Surrogate-model predictions

[ML-predicted r²SCAN+rVV10] film of V₃Sn(100) on Co₂AlSi₂(0001): ideal work of separation = 3.6 J/m^2